Estimates for ideal, clean interfaces

Pnma LaScO3(001) on F-43m GaN(110) was studied in estimated r2SCAN+rVV10, where its separation work equals 2.41 J/m².
cubic CoSi(100) on top of cubic CdSe(110) was studied in estimated r2SCAN+rVV10 (remark: this method failed a lab check: work of separation), where its separation work equals 0.99 J/m².
Fm-3m YH2(111) on C2/m AlNbO4(20-1) was studied in estimated r2SCAN+rVV10 (remark: this method failed a lab check: work of separation), where its separation work equals 0.63 J/m².
rhombohedral Ni3S2(10-11) on top of zinc-blende AlSb(100) was studied in estimated r2SCAN+rVV10 (remark: this method failed a lab check: work of separation), where its separation work equals 1.04 J/m².
P6422 TaSi2(0001) on Pm-3m FeRh(111) was studied in estimated r2SCAN+rVV10, where its separation work equals 3.96 J/m².
cubic Ge(111) on top of orthorhombic Pb3O4(100) was studied in estimated r2SCAN+rVV10, where its separation work equals 1.53 J/m².
Within estimated r2SCAN+rVV10, P63/mmc Os(10-11) on P-62m TaN(10-11) is found to have a separation work of 4.52 J/m².
Within estimated r2SCAN+rVV10, B2 VTc(100) on top of tetragonal Mo3B2(110) is found to have a separation work of 6.38 J/m².
hexagonal WC(10-11) on top of tetragonal TiH2(101) was studied in estimated r2SCAN+rVV10, where its separation work equals 3.73 J/m².
In(101) on WC-terminated ζ-Fe2N-type W2C(110) was studied in estimated r2SCAN+rVV10 (remark: this method has passed no lab check, and failed one on pairs that react), where its ideal work of separation (W_sep) equals 2.44 J/m².
Within estimated r2SCAN+rVV10, rock-salt LaBi(100) on top of orthorhombic TlF(100) (remark: this method failed a lab check: work of separation) is found to have a separation work of 0.33 J/m².
Im-3m W(110) on R-3m Sr2NI(10-14) was studied in estimated r2SCAN+rVV10 (remark: this method failed a lab check: work of separation), where its separation work equals 1.15 J/m².
Within estimated r2SCAN+rVV10, orthorhombic TiGe2(010) on top of rhombohedral ZnPdF6(0001) (remark: this method failed a lab check: work of separation) is found to have a separation work of 3.49 J/m².
Within estimated r2SCAN+rVV10, Pt3Sn(111) on MnP-type NiSi(011) (remark: this method has passed no lab check, and failed one on pairs that react) is found to have an ideal work of separation (W_sep) of 3.18 J/m².
Within estimated r2SCAN+rVV10, Fd-3m LaNi2(110) on Fm-3m Co(110) is found to have a separation work of 3.97 J/m².
Within estimated r2SCAN+rVV10, cubic TaIr3(110) on top of orthorhombic V6Si5(011) is found to have a separation work of 4.89 J/m².